Estimated by a model fitted to DFT

formula & method & remark & work of separation [J/m²] \\
\hline
Pnnm NiSb2(101) on Pna21 ZnCl2(110) & ML-estimated r2SCAN+rVV10 & this method failed a lab check: work of separation & 0.45 \\
Pm-3m TaIr3(111) on Cmcm ZrSi(001) & ML-estimated r2SCAN+rVV10 & - & 4.39 \\
MgF$_2$ (101) [P4$_2$/mnm]/Na$_2$HgO$_2$ (001) [I4/mmm] interface & ML-estimated r2SCAN+rVV10 & - & 0.26 \\
Pd$_7$Se$_4$ (010) [P2$_1$2$_1$2]/CaCN$_2$ (01$\bar{1}$2) [R$\bar{3}$m] interface & ML-estimated r2SCAN+rVV10 & this method failed a lab check: work of separation & 0.89 \\
AuZn (110) [Pm$\bar{3}$m]/Zn$_2$SnO$_4$ (100) [Imma] [spinel (110)] interface & ML-estimated r2SCAN+rVV10 & this method failed a lab check: work of separation & 1.64 \\
Mo$_2$C (010) [Pbcn]/ZrB$_2$ (10$\bar{1}$1) [P6/mmm] interface & ML-estimated r2SCAN+rVV10 & - & 4.4 \\
Ni$_3$Se$_2$ (10$\bar{1}$1) [R32]/In$_4$Se$_3$ (010) [Pnnm] interface & ML-estimated r2SCAN+rVV10 & this method failed a lab check: work of separation & 0.54 \\
Cmcm CaTi2O4(001) on Cmcm ScSi(001) & ML-estimated r2SCAN+rVV10 & - & 1.46 \\
I4/mcm W2B(211) on I4/mcm W5Si3(110) & ML-estimated r2SCAN+rVV10 & - & 5.21 \\
P3121 IrGe4(0001) on P-3m1 PtSe2(0001) & ML-estimated r2SCAN+rVV10 & - & 0.96 \\
Pm-3m Ti3AlN(100) on Pbcm CaNb2O4(100) & ML-estimated r2SCAN+rVV10 & this method failed a lab check: work of separation & 1.84 \\
Ti (10$\bar{1}$1) [P6$_3$/mmc]/Ti$_2$Se (010) [Pnnm] interface & ML-estimated r2SCAN+rVV10 & - & 3.66 \\
6H SiC (0001)A/HfO$_2$ (101) [P4$_2$/nmc] interface & ML-estimated r2SCAN+rVV10 & - & 2.34 \\
CaGeN$_2$ (001) [I$\bar{4}$2d]/KNbO$_3$ (100) [Amm2] interface & ML-estimated r2SCAN+rVV10 & - & 1.09 \\
Ni$_3$N (0001) [P6$_3$22]/Ge (111) [Fd$\bar{3}$m] interface & ML-estimated r2SCAN+rVV10 & this method failed a lab check: work of separation & 3.04 \\
BN (110) [F$\bar{4}$3m]/TiO$_2$ (101) [I4$_1$/amd] interface & ML-estimated r2SCAN+rVV10 & - & 1.34 \\